crystal & symmetry & case & method & remark & result \\
\hline
AlAs0.25Sb0.75/Zn0.5625Mg0.4375Se on InP(001) & - & - & ML-HSE06+SOC & this method failed a lab check & conduction band step from AlAs$_{0.25}$Sb$_{0.75}$ to Zn$_{0.5625}$Mg$_{0.4375}$Se -0.31 eV \\
SrCaYBiO6 & P-1 & - & ML-r²SCAN & - & estimated band-gap energy 2.82 eV \\
ScSr electrode on ZrO$_{2}$ & - & - & ML-r²SCAN & a learned potential made the glass & unrelaxed work of separation 3.66 J m⁻² \\
Ga3Au & Pm-3m & Au and Ga on each other's sites, charge: 0 & ML-r²SCAN & - & antisite pair formation energy (nearby sites) 0.18 eV \\
a-In$_{2}$O$_{3}$-HfO$_{2}$-GeO$_{2}$ (molar ratio 51.5:39.4:9.1) & - & - & ML-r2SCAN+rVV10 & a learned potential made the glass & density 7.44 g/cm3 \\
interface between Sm$_{0.7}$Zr$_{0.3}$O$_{1.65}$ and Si & - & - & ML-r2SCAN with hybrid band edges & a learned potential made the glass; this method failed a lab check; 4f levels left out & CBO (Sm$_{0.7}$Zr$_{0.3}$O$_{1.65}$ relative to Si) 1.61 eV \\
bismuth & No. 166 & isolated Ga solute atom & ML-r2SCAN+rVV10 & - & E$_{sol}$ relative to the pure solute element 0.59 eV \\
HfNb$_{2}$H$_{6}$ & No. 71 & - & ML-r²SCAN & - & estimated band-gap energy 0.00 eV \\
FePd2Si & P63/mmc & neutral Fe vacancy, Fe-rich & ML-r²SCAN & - & energy of formation 0.53 eV \\
Ca$_{2}$VN$_{3}$ & No. 15 & (010) face, from the bulk band edges & ML-r²SCAN & - & E$_{vac}$ − E$_{VBM}$ 2.67 eV \\
Sr$_{2}$AgAs & No. 225 & neutral vacancy on the strontium sublattice (VSr), Sr-rich limit & ML-r2SCAN+rVV10 & - & energy of formation 2.04 eV \\
AuMg$_{3}$ & No. 59 & (201) face & ML-r²SCAN & - & work function φ 3.77 eV \\
ScPtSb & No. 62 & (101) face & ML-BEEF-vdW, on RPBE's structures & - & energy of adsorption E$_{ad}$ of hydrogen at the BEEF-vdW level -0.27 eV \\
MnNb$_{7}$Cu$_{2}$Sn$_{8}$Ru$_{14}$ & No. 139 & - & ML-r²SCAN & - & bare plasma frequency ω$_{pl}$ 2.26 eV \\
Cs$_{3}$Sn$_{2}$I$_{2}$Cl$_{5}$ & No. 139 & - & ML-HSE & - & estimated band-gap energy 1.72 eV \\
a-Ge$_{46}$Se$_{32}$Te$_{22}$ & - & - & ML-r2SCAN+rVV10 & a learned potential made the glass & Young's modulus of elasticity 27.0 GPa \\
Na$_{2}$Mg$_{3}$Al$_{6}$Cd$_{2}$Si$_{3}$As$_{14}$ & No. 31 & temperature: 300 K & ML-r2SCAN+rVV10 & - & isotopically pure lattice thermal conductivity 2.97 W/m-K \\
monoclinic GdNbO$_{4}$(010) on top of cubic ZnSe(110) & - & - & ML-r2SCAN+rVV10 & this method failed a lab check & ideal work of separation 0.48 J m⁻² \\
SiC & F-43m & B on Si's site & ML-HSE & further charges may be stable & donor level (0/+1) above E$_{v}$ 0.10 eV \\
Pd$_{6}$Sn$_{5}$ & No. 15 & - & ML-r²SCAN & - & E$_{f}$ -0.48 eV atom⁻¹ \\
cubic CdS(111)A on top of tetragonal MgH$_{2}$(100) & - & - & ML-r2SCAN+rVV10 & this method failed a lab check & ideal work of separation 0.79 J m⁻² \\
TiGeO$_{4}$ & No. 65 & aluminum substituting for titanium (AlTi), at the chemical potential limit most favorable to the defect & ML-r2SCAN with HSE06 band edges & further charges may be stable & defect formation energy at mid-gap 0.43 eV \\
Mg$_{3}$Se & No. 220 & - & ML-r²SCAN & - & estimated band-gap energy 0.00 eV \\
KBaZn2(BO3)2F & P-1 & - & ML-r²SCAN & - & hole effective mass m$_{p}$* 5.1 m_0 \\